Estimates, from a fitted model

# ML-estimated elastic constant C33 [gigapascals]; ML-estimated melting point [K]; ML-estimated Debye temperature [K]; ML-estimated thermal conductivity κ [W/(m K)]; ML-estimated rigidity modulus [GPa]
GeBrF | 25.3, 440, 161, 1.12, 9.1
Br₆Ce₂Cl₉Cu₃Rb₃ | 26.5, 730, 150, 0.69, 7.5
MgBrF (P4/nmm) | 48.3, 1100, 312, 3.70, 24.1
BaIF₀.₇Cl₀.₃ | 35.4, 1100, 178, 1.05, 14.8
ScW₂B₂C | 475, 2600, 504, 29.9, 168
PZn2 | 107, 1100, 326, 4.08, 36.2
Mg0.99Mn0.01O2H2 | 48.8, 1000, 576, 15.7, 36.9
LaNd₂FeO₆ | 251, 2200, 406, 2.56, 64
CaSn4 | 74, 770, 194, 23.1, 18.7
WPt₂ | 537, 2400, 351, 36.6, 149
NbCo3 (I4/mmm) | 322, 1700, 470, 48.4, 102
Cs3Ga2Cl9 | 24.0, 630, 135, 0.64, 5.1
KNiBr₃ | 41.7, 910, 159, 1.01, 8.8
MgSb₂ | 63, 830, 208, 3.30, 15.3
Mo₅O₃ | 439, 1800, 427, 13.8, 98
YbMn₄In₈ | 127, 1100, 233, 10.4, 37.4
CeNi₂Si₂C | 231, 1700, 428, 15.3, 80
ScY₃O₆ | 241, 2600, 521, 8.4, 71
SrSn₂ (P6₃/mmc) | 51, 1100, 211, 2.19, 21.6
Fe₆Ge₆O₂₄H₁₂ | 119, 1000, 435, 3.15, 32.8
Zr2.25Hf0.75N1.29 | 305, 2300, 352, 19.6, 85
Zn₂GaSbO₆ | 285, 1700, 486, 5.6, 73
BTaS₄ | 90, 1300, 280, 4.92, 26.6
F2 | 11.0, 78, 157, 2.33, 3.52